Machine-learning estimates, not calculations

| Formula | Space group | Case | Functional | Remark | Result |
|---|---|---|---|---|---|
| AlAs | - | diffusing Nb interstitials in the -1 charge state, zinc-blende | ML-HSE06 | - | migration enthalpy 1.74 eV |
| wurtzite GaN | - | F atom occupying a N site next to interstitial Li | ML-HSE06 | - | complex binding energy with E_F at mid-gap -1.01 eV |
| 3C-SiC | - | nearest-neighbour configuration of a single P atom replacing Si and substitutional In on the Si site | ML-HSE06 | - | charge-neutral pair binding energy 2.45 eV |
| cubic diamond (C) | - | S_C-Be_i pair | surrogate HSE06 | - | pair binding energy (S_C(+1) + Be_i(+1) → S_C–Be_i(+2)) 0.03 eV |
| GeO2 | P42/mnm | mobile interstitial W with charge +2, rutile | estimated r2SCAN | - | rate-limiting migration barrier 2.06 eV |
| β-Si3N4 | P63/m | Zr on Si's site next to interstitial vanadium (V, which isn't a vacancy) | estimated DFT-HSE06 | shallow levels aren't counted | ε(+/2+) − E_v 2.08 eV |
| polar orthorhombic HfO2 | - | N_O-P_O complex | ML-HSE06 | shallow levels aren't counted | +6/+4 thermodynamic level (from VBM) 1.65 eV |
| α-Al2O3 | R-3c | nearest-neighbor pair of an extra, interstitial N atom and Cd substituting for Al | ML-predicted HSE06 | - | binding energy of the pair in charge state +1 1.27 eV |
| germanium | - | one Sn atom in place of a host Ge atom next to the Ni_i defect | ML-estimated HSE06 | - | binding energy at E_F = the conduction band's bottom -0.03 eV |
| zircon, ZrSiO4 | - | Sn at a site normally held by Zr paired with Ba at a site normally held by Zr at nearest-neighbour distance | ML-estimated HSE06 | - | binding energy of the complex formed via Ba_Zr(-2) + Sn_Zr(0) → Ba_Zr–Sn_Zr(-2) 0.23 eV |
| In0.5Ga0.5As, with In and Ga in alternate (001) planes (the real alloy is mostly random) | - | Fe on Ga's site next to Y on In's site | surrogate HSE06 | - | energy released by the reaction Fe_Ga(-1) + Y_In(0) → Fe_Ga–Y_In(-1) 0.02 eV |
| HfZrO4 | Pc | V_Zr defect directly beside Fe on the Hf sublattice, an ordered alloy | ML-HSE06 | shallow levels aren't counted | -5/-6 thermodynamic level (from VBM) 3.91 eV |
| B1 MgO | - | Lu_Mg substitution paired with titanium on the magnesium site | ML-predicted HSE06 | - | defect-pair binding energy for Lu_Mg(+1) + Ti_Mg(0) → Lu_Mg–Ti_Mg(+1) 0.22 eV |
| quartz (SiO2) | P3221 | nearest-neighbor pair of an Y_Si substitution and a P_Si substitution | ML-HSE06 | shallow levels aren't counted | transition level above valence band (+1/0) 1.15 eV |
| cubic Y2O3 | - | O_Y substitution beside Ga replacing an O atom | surrogate HSE06 | - | binding energy of the neutral pair 5 eV |
| wurtzite AlN | - | single Cr interstitial with Li at an interstitial site as its nearest neighbour | ML-predicted HSE06 | shallow levels aren't counted | +1/0 charge-state transition energy above the VBM 4.72 eV |